Properties predicted by machine learning for materials that may not exist (not calculations).

ML-r2SCAN+rVV10 predicts that the TaBO4(100) [I4_1/amd]/Sb2Se3(100) [Pnma] interface, coincidence cell 2 (remark: this method failed a lab check) has an ideal work of separation (W_sep) of 0.39 J m⁻².
ML-r2SCAN+rVV10 gives the ScRh3(100) [Pm-3m]/Fe(100) [Im-3m] interface, coincidence cell 2 (remark: this method failed a lab check) an ideal work of separation (W_sep) of 5.03 J m⁻².
ML-r2SCAN+rVV10 gives the Ag2F(10-10) [P-3m1]/Si3N4(10-10) [P6_3/m] interface (remark: this method failed a lab check) an ideal work of separation (W_sep) of 2.29 J m⁻².
ML-r2SCAN+rVV10 gives the KNbO3(100) [Amm2]/WS2(0001) [P6_3/mmc] interface (remark: this method failed a lab check) an ideal work of separation (W_sep) of 0.31 J m⁻².
ML-r2SCAN+rVV10 predicts that the SiO2(001) [P4_12_12]/SrMg2As2(0001) [P-3m1] interface, coincidence cell 2 (remark: this method failed a lab check) has an ideal work of separation (W_sep) of 1.82 J m⁻².
ML-r2SCAN+rVV10 gives the Bi2Te2S(0001) [R-3m]/TaN(100) [Fm-3m] interface (remark: this method failed a lab check) an ideal work of separation (W_sep) of 0.80 J m⁻².
ML-r2SCAN+rVV10 gives the FePt(101) [P4/mmm]/CuGaS2(101) [I-42d] interface (remark: this method failed a lab check) an ideal work of separation (W_sep) of 1.70 J m⁻².
ML-r2SCAN+rVV10 predicts that the Mg(10-11) [P6_3/mmc]/HoTe(100) [Fm-3m] interface (remark: this method failed a lab check) has an ideal work of separation (W_sep) of 0.90 J m⁻².
ML-r2SCAN+rVV10 gives the HoTl(111) [Pm-3m]/BaMg2P2(0001) [P-3m1] interface (remark: this method failed a lab check) an ideal work of separation (W_sep) of 1.40 J m⁻².
ML-r2SCAN+rVV10 gives the Cr2AlC(10-10) [P6_3/mmc]/Mg(100) [Fm-3m] interface (remark: this method failed a lab check) an ideal work of separation (W_sep) of 1.64 J m⁻².
ML-r2SCAN+rVV10 gives the FeSe2(001) [Pnnm]/ZnS(110) [F-43m] interface (remark: this method failed a lab check) an ideal work of separation (W_sep) of 0.62 J m⁻².
ML-r2SCAN+rVV10 predicts that the SrPd5(10-10) [P6/mmm]/Sr3P4(110) [Fdd2] interface (remark: this method failed a lab check) has an ideal work of separation (W_sep) of 2.53 J m⁻².
ML-r2SCAN+rVV10 predicts that the Sb2S3(100) [Pnma]/ScPd3(100) [Pm-3m] interface, coincidence cell 2 (remark: this method failed a lab check) has an ideal work of separation (W_sep) of 2.05 J m⁻².
ML-r2SCAN+rVV10 predicts that Fm-3m PaN(100) on Pnna GeAsSe(001) (remark: this method failed a lab check) has an ideal work of separation (W_sep) of 1.60 J m⁻².
ML-r2SCAN+rVV10 gives the InGaO3(0001) [P6_3/mmc]/ZnIn2Te4(100) [I-4] interface (remark: this method failed a lab check) an ideal work of separation (W_sep) of 0.33 J m⁻².
ML-r2SCAN+rVV10 predicts that I4/mmm KrF2(101) on R-3c LaAlO3(10-11) (remark: this method failed a lab check) has an ideal work of separation (W_sep) of 1.80 J m⁻².
ML-r2SCAN+rVV10 gives the SnO2(100) [P4_2/mnm]/InGaAs2(100) [P-4m2] [zincblende (110)] interface (remark: this method failed a lab check) an ideal work of separation (W_sep) of 0.96 J m⁻².
ML-r2SCAN+rVV10 gives the Sb2Te2Se(0001) [R-3m]/Ag2SiS3(001) [P2_1/c] interface (remark: this method failed a lab check) an ideal work of separation (W_sep) of 0.35 J m⁻².
ML-r2SCAN+rVV10 gives P6/mmm ThNi2(0001) on Fm-3m ZrO2(110), fit 2 (remark: this method failed a lab check) an ideal work of separation (W_sep) of 1.87 J m⁻².
ML-r2SCAN+rVV10 gives the Zr2InN(0001) [P6_3/mmc]/SiC2N4(110) [Pn-3m] interface, coincidence cell 2 (remark: this method failed a lab check) an ideal work of separation (W_sep) of 2.07 J m⁻².
ML-r2SCAN+rVV10 gives the VTc(111) [Pm-3m]/SrF2(111) [Fm-3m] interface, coincidence cell 2 (remark: this method failed a lab check) an ideal work of separation (W_sep) of 0.86 J m⁻².
ML-r2SCAN+rVV10 gives the Mo3Ge(111) [Pm-3n]/SiO2(101) [I-42d] interface (remark: this method failed a lab check) an ideal work of separation (W_sep) of 2.63 J m⁻².
ML-r2SCAN+rVV10 predicts that the CaMg2As2(0001) [P-3m1]/SrTiO3(110) [Pm-3m] interface (remark: this method failed a lab check) has an ideal work of separation (W_sep) of 0.89 J m⁻².
ML-r2SCAN+rVV10 predicts that the ZrO2(210) [Pca2_1]/AgGaS2(101) [I-42d] interface (remark: this method failed a lab check) has an ideal work of separation (W_sep) of 1.09 J m⁻².
ML-r2SCAN+rVV10 gives the BaMg2Bi2(10-11) [P-3m1]/Cu2HgSiTe4(001) [I-42m] interface (remark: this method failed a lab check) an ideal work of separation (W_sep) of 0.68 J m⁻².
ML-r2SCAN+rVV10 gives the LaSe(100) [Fm-3m]/CaSnO3(010) [Pnma] interface (remark: this method failed a lab check) an ideal work of separation (W_sep) of 2.66 J m⁻².
ML-r2SCAN+rVV10 predicts that F-43m CdS(110) on P-4m2 Ga2AsP(100) [zincblende (110)] (remark: this method failed a lab check) has an ideal work of separation (W_sep) of 1.40 J m⁻².
ML-r2SCAN+rVV10 predicts that the PtAs2(100) [Pa-3]/La2O2S(0001) [P-3m1] interface (remark: this method failed a lab check) has an ideal work of separation (W_sep) of 0.79 J m⁻².
ML-r2SCAN+rVV10 predicts that the LiF(100) [Fm-3m]/MoTe2(0001) [P6_3/mmc] interface (remark: this method failed a lab check) has an ideal work of separation (W_sep) of 0.27 J m⁻².
ML-r2SCAN+rVV10 predicts that the ZnP2(001) [P4_32_12]/BN(110) [F-43m] interface (remark: this method failed a lab check) has an ideal work of separation (W_sep) of 0.51 J m⁻².
ML-r2SCAN+rVV10 predicts that C2/m CuAl(001) on P-62m TaN(10-10) (remark: this method failed a lab check) has an ideal work of separation (W_sep) of 3.58 J m⁻².
ML-r2SCAN+rVV10 gives the FeAl3Si2(001) [Pbcn]/CaNb2O4(010) [Pbcm] interface (remark: this method failed a lab check) an ideal work of separation (W_sep) of 1.43 J m⁻².